Estimated by a model fitted to DFT

formula & symmetry & system & method & result \\
\hline
zinc-blende CdTe & F-43m & Ag on Cd's site next to As on Cd's site & surrogate HSE06 & reaction energy gain for Ag_Cd(-1) + As_Cd(+1) → Ag_Cd–As_Cd(0) 0.39 eV \\
silicon & - & interstitial Be with the Bi-on-Si substitution as its nearest neighbour & ML-estimated HSE06 & binding energy (positive if they attract) (between neutral defects) 0.46 eV \\
hafnon, HfSiO4 & - & complex of iron in place of one silicon atom and a Ta_Hf substitution & ML-estimated HSE06 & energy released by the reaction Fe_Si(-2) + Ta_Hf(0) → Fe_Si–Ta_Hf(-2) 0.7 eV \\
diamond-cubic Ge & Fd-3m & one C atom in an interstitial position and one F atom in an interstitial position on neighbouring sites & surrogate HSE06 & binding energy with the Fermi level at the valence band's top 1.02 eV \\